Surrogate-model predictions

{"formula": "4H-SiC", "case": "bismuth–nickel defect pair (Bi_{C}–Ni_{i})", "xc": "surrogate HSE06 hybrid DFT", "remark": "shallow levels aren't counted", "trap level Et − Ev (0/+) [eV]": 2.38}
{"formula": "m-HfO2", "case": "barium–nickel defect pair (Ba_{Hf}–Ni_{i})", "xc": "estimated HSE06 hybrid DFT", "binding energy (isolated defects minus complex) for Fermi level at the host's own trapped hole's level [eV]": -0.25}